orthorhombic Mn3Mo3B4 (Amm2), (160) face
functional: ML-DFT (r2SCAN)
surface energy γ: 3.0 J/m2

monoclinic TaAs28Cl3O43 (C2/m), (001) face
functional: ML-r2SCAN+rVV10
surface energy γ: 0.2 J/m2

GeSiHCl (P3m1), (11-20) surface
functional: ML-DFT (r2SCAN)
surface energy γ: 0.6 J/m2

monoclinic Ba7ReB6O18 (C2), (001) face
functional: ML-DFT (r2SCAN)
surface energy γ: 0.7 J/m2

orthorhombic Sn3In3Ca2 (Pmmm), (001) face
functional: ML-DFT (r2SCAN)
surface energy γ: 0.6 J/m2

rhombohedral Au3K2CsAs2 (R-3m), (01-12) face
functional: ML-DFT (r2SCAN)
surface energy γ: 0.3 J/m2

Al2MoO6 (P42/mnm), (110) surface
functional: ML-DFT (r2SCAN)
surface energy γ: 0.8 J/m2

orthorhombic Ni13Zn2Al3Zr3 (Cmc21), (100) face
functional: ML-r2SCAN+rVV10
surface energy γ: 2.3 J/m2

monoclinic TaHfBaNaO6 (P21/m), (10-3) face
functional: ML-DFT (r2SCAN)
surface energy γ: 1.3 J/m2

monoclinic RhCa2F8 (C2/m), (110) face
functional: ML-DFT (r2SCAN)
surface energy γ: 0.4 J/m2

tetragonal TaCu2O4 (P4122), (110) face
functional: ML-DFT (r2SCAN)
surface energy γ: 0.7 J/m2

Rh7Te (Fm-3m), (110) surface
functional: ML-DFT (r2SCAN)
surface energy γ: 1.8 J/m2